Machine-learning estimates, not calculations

With estimated r²SCAN+rVV10, we obtain for orthorhombic Ir2Si(010) on top of rhombohedral LaAlO3(11-20) (remark: this method failed a lab check: work of separation) a work of separation (WoS) of 1.56 J/m2.
With estimated r²SCAN+rVV10, we obtain for hexagonal Ti(10-10) on top of monoclinic Ga4GeO8(001) (remark: this method failed a lab check: work of separation) a work of separation (WoS) of 4.09 J/m2.
With estimated r²SCAN+rVV10, we obtain for tetragonal FePt(001) on top of B2 ErMg(100) a work of separation (WoS) of 3.85 J/m2.
Calculations on cubic C(111) on top of tetragonal SnO2(101) with estimated r²SCAN+rVV10 yield a work of separation (WoS) of 4.3 J/m2.
Calculations on hexagonal PtSb(10-11) on top of tetragonal BaHI(001) with estimated r²SCAN+rVV10 (remark: this method failed a lab check: work of separation) yield a work of separation (WoS) of 0.49 J/m2.
With estimated r²SCAN+rVV10, we obtain for W(110) on MgTiO3(0001) (ilmenite structure) (remark: this method failed a lab check: a work of adhesion's change between two substrates) an interfacial cleavage energy of 1.37 J/m2.
Calculations on hexagonal WB2(0001) on top of orthorhombic TiSi(110) with estimated r²SCAN+rVV10 yield a work of separation (WoS) of 4.28 J/m2.
With estimated r²SCAN+rVV10, we obtain for tetragonal Ta2Si(101) on top of rhombohedral PtTe(0001) a work of separation (WoS) of 1.65 J/m2.